Provenance: each value below was estimated by a machine-learned model emulating the named method, and none was calculated or measured. Some random noise has been added.

For the Nb3Ge (A15)/Ge(110) interface with the Zn_Ge substitutional defect (remark: an idealized interface), the segregation energy (energy change on moving the dopant from inside the semiconductor to its most stable interface site) at the ML-r²SCAN level of theory is -1.2 eV.
This section concerns N on the Si sublattice at the junction of Eu (bcc) and Si(001) (remark: an idealized interface), whose interface segregation energy in ML-r²SCAN is about -3.67 eV.
Note that the ML-r²SCAN segregation energy (negative when the best interface site is more stable than a site inside the semiconductor) for a substitutional Zn atom at an interface site in the VGe2/Si(111) stack (remark: an idealized interface) is -1.9 eV.
Within ML-r²SCAN, the interface segregation energy (lowest-energy interface site minus semiconductor bulk site) for the S_Si substitutional defect at the Si(001) face beneath a layer of Yb (remark: an idealized interface) comes to -3.48 eV.
Turning to interstitial Ta at the Si(111) face beneath a layer of Rh2Si (Co2Si type) (remark: an idealized interface), the ML-r²SCAN segregation energy (energy change on moving the dopant from inside the semiconductor to its most stable interface site) amounts to -3.21 eV.
Using ML-r²SCAN, we find that the segregation energy (final minus initial energy as the dopant leaves the semiconductor interior for the best interface site) for Bi on a host lattice site at the interface of CrGe on Si(111) (remark: an idealized interface) is -1.46 eV.
Using ML-r²SCAN, we find that the dopant segregation energy (positive if the dopant prefers the semiconductor interior to every interface site) for the S interstitial at the interface that Si(001) forms with PdGa5 (remark: an idealized interface) is -3.6 eV.
For In on a host lattice site at the YSn3 (relaxed from COD 4343790)/Ge(001) interface (remark: an idealized interface), the dopant segregation energy (positive if the dopant prefers the semiconductor interior to every interface site) expected from ML-r²SCAN is -1.4 eV.
ML-r²SCAN predicts the dopant segregation energy (best interface site relative to the semiconductor interior, negative if the interface is preferred) for the Li_i defect at the ScNiSi (relaxed from COD 1523283)/Si(111) interface (remark: an idealized interface) to be about 0.2 eV.
With the ML-r²SCAN functional, the best-site segregation energy for Sc at an interstitial site at the interface of a-Tm0.9Zn0.1O1.45 on Ge(001) (remark: an idealized interface; a learned potential made the glass) works out to about -7.9 eV.
The ML-r²SCAN value of the dopant segregation energy (best interface site relative to the semiconductor interior, negative if the interface is preferred) for the O_i defect at the interface that Si(001) forms with Cu (remark: an idealized interface) is -0.22 eV.
